{"compound": "BiSb deposited on a-HfSiO4, with 4.5 O/nm² at the interface", "method": "ML-r²SCAN", "remark": "a learned potential made the glass", "ideal work of separation with unrelaxed surfaces [J m-2]": 1.4}